Rough figures, taken from calculations and perturbed at random.

What does approximate r2SCAN give for the solute energy relative to the main interface site (substituted for Si, second atomic layer on the Si0.5Ge0.5 side) of the Si0.5Ge0.5/Si(111) heterostructure with an interfacial Ge or Si atom replaced by Be (sheet concentration of 1.95×10¹⁴ atoms/cm²) (remark: the alloy is an ordered stand-in)? about 0.06 eV.
In approximate HSE06, the impurity energy on the Ga sublattice in the first atomic plane of In0.5Ga0.5P, referenced to the principal interfacial site associated with a substitutional Cd impurity (Ga or In site) at the In0.5Ga0.5P/GaAs(001) interface (sheet concentration of 1.56×10¹⁴ atoms/cm²) is about -0.03 eV.
Checked the approximate HSE06 energy of an interstitial in bulk GaP relative to the main interface site for O_i at the GaP/Si(001) heterointerface (sheet concentration of 1.69×10¹⁴ atoms/cm²) and got 1.64 eV.
The approximate r2SCAN result for the energy at the N site in the sixth atomic layer of GaN relative to the main interface site of O substituting for N at the Al0.25Ga0.75N/GaN(0001) heterointerface (sheet concentration of 2.85×10¹⁴ atoms/cm²) is 0.0 eV.
The short answer is that the approximate r2SCAN relative energy (Si site in the 3rd Si atomic layer vs. main interface site) for Sn in place of Ge or Si at the interface of Si0.5Ge0.5 on Si(001) (1.69×10¹⁴ per cm²) (remark: the alloy is an ordered stand-in) is about -0.03 eV.
For the site energy when replacing arsenic in the interior of Al0.25Ga0.75As, with the main interface site taken as zero for Se substituting for As at the Al0.25Ga0.75As/GaAs(001) heterointerface (sheet concentration of 1.56×10¹⁴ atoms/cm²), the approximate HSE06 value is 0.0 eV.
Approximate r2SCAN puts the impurity energy on the In sublattice in the first atomic plane of In0.5Ga0.5P, referenced to the principal interfacial site for a substitutional Al impurity (Ga or In site) at the In0.5Ga0.5P/GaAs(001) interface (sheet concentration of 1.56×10¹⁴ atoms/cm²) at about 0.08 eV.
At the approximate r2SCAN level, the impurity energy on the Ga sublattice in the first atomic plane of GaAs, referenced to the principal interfacial site for a substitutional Mg impurity (Al or Ga site) at the Al0.25Ga0.75As/GaAs(001) interface (sheet concentration of 1.56×10¹⁴ atoms/cm²) is about -0.01 eV.
With exchange and correlation described by approximate HSE06, the energy of an interstitial in bulk Si0.75Ge0.25 relative to the main interface site for the Br interstitial at the interface between the Si layer and the underlying Si0.75Ge0.25(001) (sheet concentration of 1.66×10¹⁴ atoms/cm²) (remark: the alloy is an ordered stand-in) is 0.00 eV.
Next is H as an interstitial at the interface of In0.5Ga0.5P on GaAs(001) (1.56×10¹⁴ per cm²), where approximate r2SCAN puts the energy of an interstitial in bulk GaAs relative to the main interface site at about 0.21 eV.
In the approximate r2SCAN description of Cl_i at the GaAs/Ge(110) heterointerface (sheet concentration of 1.46×10¹⁴ atoms/cm²), the site energy w.r.t. the main interface site (substitutional, bulk-like Ge) is 0.56 eV.
Entry for S substituting for As at the In0.5Al0.5As/In0.5Ga0.5As(001) heterointerface (sheet concentration of 1.44×10¹⁴ atoms/cm²): approximate HSE06 site energy when replacing arsenic in the interior of In0.5Al0.5As, with the main interface site taken as zero = about 0.09 eV.
The approximate r2SCAN functional places the E(Ga site, 4th atomic layer of GaSb) − E(main interface site) for Mn substituting for Ga at the InAs/GaSb(001) heterointerface (sheet concentration of 1.33×10¹⁴ atoms/cm²) at about 0.05 eV.
Property: relative energy (Si site in the 3rd Si atomic layer vs. main interface site); system: Ga in place of Ge or Si at the interface of Si0.75Ge0.25 on Si(001) (1.69×10¹⁴ per cm²) (remark: the alloy is an ordered stand-in); approximate r2SCAN value: about 0.13 eV.
We consider Mg in place of Al, Ga or In at the interface of In0.5Al0.5As on In0.5Ga0.5As(001) (1.44×10¹⁴ per cm²), for which the approximate HSE06 site energy when replacing aluminum in the interior of In0.5Al0.5As, with the main interface site taken as zero is 0.2 eV.
